Surrogate-model predictions

We ran ML-estimated HSE06 on a Fe–Zr defect pair (Fe_i–Zr_Hf) in polar orthorhombic HfO2 (Pca2_1, No. 29) and found that its E_bind for (Zr_Hf–Fe_i)^{••••} from Zr_Hf^{×} + Fe_i^{••••} (positive means attraction) is 0.05 eV.